{"compound": "BaSi₇N₁₀", "space_group": "Pc", "system": "Si self-interstitial (Siᵢ)", "method": "ML-DD-RSH-CAM", "remark": "further charges may be stable", "(+1/0) CTL above the VBM [eV]": 4.20}
{"compound": "NaFeSO", "space_group": "Pmmm", "method": "ML-HSE", "electronic dielectric constant": 4.68}
{"compound": "amorphous Ba55Al37As8 oxide", "method": "ML-r2SCAN with HSE06's shift", "remark": "a learned potential made the glass; this method failed a lab check", "predicted E_Tauc [eV]": 4.63}
{"compound": "Cs3KCd2Sn2", "space_group": "Pm", "method": "ML-r²SCAN", "incompressibility [GPa]": 11.5}
{"compound": "GdAl₂₂O₃₄", "space_group": "P1̄", "method": "ML-r²SCAN", "predicted E_gap [eV]": 0.38}
{"compound": "a-Se₅₃As₂₉Sb₁₀Zr₈", "method": "ML-HSE", "remark": "a learned potential made the glass", "predicted gap without tail states [eV]": 2.02}
{"compound": "silver vanadium oxide (Ag₂V₄O₁₁)", "space_group": "C2/m", "system": "Mo substitutional on vanadium (Mo_V)", "method": "ML-DD-RSH-CAM", "remark": "further charges may be stable", "(+1/0) CTL above the VBM [eV]": 1.89}
{"compound": "CsTlMgTe₂", "space_group": "I4̄m2", "method": "ML-r2SCAN+rVV10", "incompressibility [GPa]": 19.9}
{"compound": "CaCeAlO4", "space_group": "I4mm", "method": "ML-r2SCAN+U, with HSE06's ε∞", "static dielectric constant": 22.6}
{"compound": "monoclinic strontium metaniobate", "system": "Mg interstitial (Mgᵢ), in the growth that favours it most", "method": "ML-r2SCAN with HSE06 band edges", "remark": "further charges may be stable", "defect formation enthalpy with the Fermi energy at midgap [eV]": -2.10}
{"compound": "a-Si₀.₆Ba₀.₄O₁.₆/1L-MoTe₂ heterojunction", "method": "ML-r2SCAN with hybrid band edges", "remark": "a learned potential made the glass; this method failed a lab check", "conduction-band offset ΔEc (Si₀.₆Ba₀.₄O₁.₆ relative to MoTe₂) [eV]": 2.67}
{"compound": "BaAuSeF", "space_group": "I4", "method": "ML-r²SCAN", "static dielectric constant": 12.0}
{"compound": "α-aluminium", "system": "La in dilute solid solution", "method": "ML-r²SCAN", "solution energy relative to the elemental solute [eV]": 0.45}
{"compound": "Ta5B6 on AlN(000-1)", "method": "ML-r2SCAN with HSE06 band edges", "remark": "this method failed a lab check", "Schottky barrier height for electrons [eV]": 2.20}
{"compound": "dimagnesium titanate (Mg₂TiO₄)", "space_group": "Pbca", "system": "(001)-oriented surface", "method": "ML-r²SCAN", "E_vac − E_VBM [eV]": 6.17}
{"compound": "Ba2Cu3AgIr3O13", "space_group": "I4/mmm", "method": "ML-r²SCAN", "incompressibility [GPa]": 158}
{"compound": "Ru2Cu3Al", "space_group": "P4332", "method": "ML-r²SCAN", "modulus of rigidity [GPa]": 80}
{"compound": "Ca₂CdTeS₆", "space_group": "P2₁/c", "method": "ML-r²SCAN", "mh* [m₀]": 1.36}
{"compound": "a-S₈₀Ge₁₄As₆", "method": "ML-r2SCAN+D3", "remark": "a learned potential made the glass", "energy of formation (E_form) [eV per atom]": -0.09}
{"compound": "GdCu₂Zr₂Si", "space_group": "I4/mmm", "method": "ML-r²SCAN", "predicted E_gap [eV]": 0.00}
{"compound": "Be2Si2AsP3", "space_group": "C2", "system": "C on As's site, in the growth that favours it most", "method": "ML-r2SCAN with HSE06 band edges", "remark": "further charges may be stable", "defect formation enthalpy with the Fermi energy at midgap [eV]": 1.63}
{"compound": "a-Si₀.₆Pr₀.₄O₁.₈/3C-SiC heterojunction", "method": "ML-r2SCAN with hybrid band edges", "remark": "a learned potential made the glass; this method failed a lab check; 4f levels left out", "conduction-band offset ΔEc (Si₀.₆Pr₀.₄O₁.₈ relative to 3C-SiC) [eV]": 3.32}
{"compound": "Sr₆Zr₃Sc₃Pt₃O₂₀", "space_group": "Fm3̄m", "method": "ML-HSE", "predicted E_gap [eV]": 0.00}
{"compound": "Hf₄Au₂Fe₃", "space_group": "R3̄m", "system": "(101̄1)-oriented surface", "method": "ML-r²SCAN", "surface energy σ [J/m2]": 1.93}
{"compound": "(InO)₂(SO₄)₂·H₂O", "space_group": "P1̄", "system": "(001)-oriented surface", "method": "ML-r2SCAN+U+rVV10", "E_vac − E_VBM [eV]": 8.11}
{"compound": "1L-ZrNCl supported on ZrSiS", "method": "ML-r2SCAN+rVV10 with HSE06 band edges", "remark": "this method failed a lab check", "Schottky barrier height for electrons [eV]": 0.34}
{"compound": "amorphous Te24Ge30Si10Sn36", "method": "ML-r2SCAN with HSE06's shift", "remark": "a learned potential made the glass; this method failed a lab check", "predicted E_Tauc [eV]": 0.27}
{"compound": "InAs/Al₀.₇₅Ga₀.₂₅As₀.₀₆₂₅Sb₀.₉₃₇₅ heterostructure, (110) orientation, at the in-plane lattice constant of InAs", "method": "ML-HSE06 with spin–orbit coupling", "remark": "this method failed a lab check", "VBO (InAs − Al₀.₇₅Ga₀.₂₅As₀.₀₆₂₅Sb₀.₉₃₇₅) [eV]": -0.31}
{"compound": "a-Ta₀.₆Be₀.₄O₁.₉/GaN heterojunction", "method": "ML-r2SCAN with hybrid band edges", "remark": "a learned potential made the glass; this method failed a lab check", "conduction-band offset ΔEc (Ta₀.₆Be₀.₄O₁.₉ relative to GaN) [eV]": 1.53}
{"compound": "amorphous SiO₂/HfO₂ gate stack with 75% Mo–25% Pb oxide dipole layer", "method": "ML-r²SCAN", "remark": "a learned potential made the glass; this method failed a lab check; the HfO2 is largely crystalline", "ΔVth [V]": -0.473}
{"compound": "IrP2", "space_group": "P21/c", "system": "Ge on P's site", "method": "ML-DD-RSH-CAM", "remark": "further charges may be stable", "(0/-1) CTL above the VBM [eV]": 0.00}
{"compound": "Y₃AlO₆", "space_group": "Cmc2₁", "system": "N substitutional on O (N_O), in the growth that favours it most", "method": "ML-r2SCAN with HSE06 band edges", "remark": "further charges may be stable", "defect formation enthalpy with the Fermi energy at midgap [eV]": 1.27}